| crystal | theory | electron barrier [eV] |
|---|---|---|
| W (110) bonded to LaInO3 (001) | ML-r2SCAN+rVV10 with HSE06 band edges | 0.9 |
| Ca (111) bonded to layered boron nitride-type BN (0001) | ML-r2SCAN+rVV10 with HSE06 band edges | 1.6 |
| CuZn(110) on HfSiO4(101) (zircon structure) | ML-r2SCAN+rVV10 with HSE06 band edges | 3.5 |
| Ru (0001) bonded to MgGa2O4 (001) | ML-r2SCAN+rVV10 with HSE06 band edges | 1.6 |
| Bi (0001) bonded to TeO2 (100) | ML-r2SCAN+rVV10 with HSE06 band edges | 1.7 |
| In (101) bonded to LaGaO3 (100) | ML-r2SCAN+rVV10 with HSE06 band edges | 1.7 |
| Sb (0001) bonded to LiYF4 (112) | ML-r2SCAN+rVV10 with HSE06 band edges | 4.3 |
| TiN (001) bonded to LaScO3 (010) | ML-r2SCAN+rVV10 with HSE06 band edges | 2.1 |